crystal; symmetry; case; functional; remark; (0/-) acceptor level above the valence band [eV]
V2WO8; Cm; Ir on O's site; ML-DFT-HSE06; further charges may be stable; 2.42
CdSiAs2; I-42d; Li on Cd's site; ML-r2SCAN with HSE06 band edges; further charges may be stable; 0.00